Neural-network predictions for real and hypothetical materials

ML-r2SCAN+rVV10 with HSE06 band edges gives the Sc(0001)/monolayer antimonene junction (remark: this method failed a lab check) a barrier height ΦBn of 1.05 eV.

ML-DFT (r2SCAN) gives NbAlMg2O6 (space group No. 225) a direction-averaged phonon thermal conductivity of the isotopically pure crystal at 300 K from the Boltzmann transport equation with r2SCAN of 6.0 W m⁻¹ K⁻¹.

ML-HSE06 on a learned potential's paths gives O vacancy migration in BaAl2O4 (barium aluminate) (space group No. 62) (ion charge: -2, path: the easiest) a barrier height for migration of 0.55 eV.

ML-r2SCAN+rVV10 predicts that InK2TlF6 (space group No. 146) has a CBM effective mass of 1.01 m₀.

ML-hybrid DFT (HSE06) predicts that ZnYLi4P3 (space group No. 160) (remark: without LO-TO splitting) has a top zone-centre optical mode of 446 cm-1.

ML-r2SCAN+rVV10 predicts that amorphous 71SnO2-21SiO2-8WO3 (mol%) (remark: a learned potential made the glass) has a Young's modulus (Y) of 97 GPa.

ML-r2SCAN with HSE06 band edges gives O-site F in V2Zn4O9 (space group No. 4) (remark: further charges may be stable) a (0/+1) defect level above the top of the valence band of 2.90 eV.

ML-DFT (r2SCAN) gives crystalline HfRe on amorphous HfO2 with 7 O/nm² between them (remark: a learned potential made the glass; this method failed a lab check) an effective workfunction Φ_eff of 3.84 eV.

ML-DFT (r2SCAN) predicts that Ga2Rh3Y (20-21) (space group No. 191) has a WF of 4.25 eV.

ML-r2SCAN+rVV10 with HSE06 band edges gives NaBr(100) [Fm-3m] contacted by NiAl(111) [Pm-3m] (remark: this method failed a lab check) a barrier height ΦBn of 1.76 eV.

ML-HSE06 + spin-orbit coupling gives the junction between GaN and Al0.6875In0.3125N, pseudomorphic on ZnO(0001) (remark: this method failed a lab check) a VBM of the first layer relative to the second layer of 0.10 eV.

ML-r2SCAN+rVV10 with HSE06 band edges gives the NiTe2/monolayer α-In2Se3 (tetrahedral In down) junction (remark: this method failed a lab check) a barrier height ΦBn of 0.60 eV.

ML-DFT (r2SCAN) gives Ga4ZnSe5 (0001) (space group No. 164) an ionisation energy of 5.69 eV.

ML-HSE06 + spin-orbit coupling predicts that InAs0.625P0.375/InAs0.375P0.625 on InAs(001) (remark: this method failed a lab check) has a VBM of the first layer relative to the second layer of 0.05 eV.

ML-DFT (r2SCAN) gives ZnNaPS4 (space group No. 14) (evaluated at temperature T = 300 K) a κ_lat without phonon-isotope scattering of 0.75 W m⁻¹ K⁻¹.

ML-r2SCAN with HSE06's shift gives a-As25Ge21Te46Se8 (remark: a learned potential made the glass; this method failed a lab check) a predicted Tauc gap energy ET of 0.71 eV.

ML-DFT (r2SCAN) predicts that ZnSiCO (space group R3m) has a shear modulus G of 108 GPa.

ML-r2SCAN with HSE06's shift predicts that amorphous 57WO3-43ZrO2 (mol%) (remark: a learned potential made the glass; this method failed a lab check) has a predicted Tauc gap energy ET of 4.18 eV.

ML-DD-RSH-CAM with spin-orbit coupling gives NaPrGeTeS2 (space group P3m1) (remark: 4f levels left out) a predicted Eg of 1.67 eV.

ML-HSEsol predicts that Mg2Zn2TeO3 (space group C2) has a predicted Eg of 2.42 eV.

ML-DFT (r2SCAN) predicts that PdZnZr (space group No. 74) has a bulk modulus B0 of 144 GPa.

ML-r2SCAN+rVV10 predicts that Ta(110) on Mo2C(110) (ζ-Fe2N type) (remark: this method failed a lab check) has a work of separation W_sep of 4.90 J/m².

ML-DFT (PBEsol) predicts that Na2W3Ta2 (space group No. 129) has a bulk modulus B0 of 67 GPa.

ML-DFT (r2SCAN) gives a dilute Ba solute in Zn (space group P63/mmc) a dissolution energy from the elemental solute of 2.41 eV.